Estimates, from a fitted model

For each compound: ML-estimated total thermal conductivity [W/(m K)]; ML-estimated incompressibility [GPa]; ML-estimated Hill shear modulus [GPa]; ML-estimated volume per atom [Å³]; ML-estimated linear thermal expansivity [10⁻⁶/K]
Ba0.18Sr0.82SnO3: 3.24 170 92 13.3 9
CaIF: 2.33 24 15.1 25 25
Dy3Si2Cl17: 0.89 17 7.6 28 26
CsInTe1.2S0.8: 0.61 17 8.1 38 23
AlGe3HO8: 3.72 90 48.8 11.5 5.4
Pb0.7Sr0.3F2: 0.94 60 25.9 16.7 24
Li8Sn3Si: 8.6 32 23.6 17.8 27
MgGe: 14.8 54 31.4 20 18
K3RbW2O8: 1.29 28 11.8 18.8 32
Y2Zn3Si3As8: 2.85 67 36.3 22 9
Fe0.9405Co0.0495O: 4.59 160 52 10.2 13
Sr9Si3Se2S13: 1.03 47 25.2 25 15
IrI3: 2.01 23 13.0 32 22
CuCr0.91Sn1.09S4: 1.27 77 33.9 19.0 11
Nb2O7PrRb: 1.28 80 51 14.8 11
CoBiSeO: 3.29 73 32.0 17.7 15
RbNi2S2: 4.12 40 20.3 19.7 28
PdNiAs [F-43m, no. 216]: 12.0 160 29.7 13.6 14
BaTe4Ag2Sn: 0.480 28 12.6 33 17
La3Ga5O12: 4.62 140 59 13.3 8
Sc0.97Yb0.03BO3 [R-3c]: 19.9 160 81 10.1 4.5
Ca4GdSc3O10: 2.00 130 71 13.3 10
LiY0.89Lu0.11F4: 4.85 80 35.3 11.9 12
ZnCd2O2F2: 2.75 120 34.9 12.8 13
MgSnP2: 7.8 63 28.4 25 4.6
ZnSnP1.8As0.2: 4.26 70 39.3 23 7.0
Nd3AuO6 [P-1, no. 2]: 2.54 140 59 14.8 9
SSe5Zn6: 5.9 67 29.6 22 8
Y6OsSb2: 2.38 68 36.4 27 12
Ga0.95Tm0.05BO3: 9.5 190 94 8.9 6.4
SiPdTe [F-43m, no. 216]: 4.24 76 38.1 21 11
Al1.9Cl0.1Ru: 7.4 160 96 14.3 10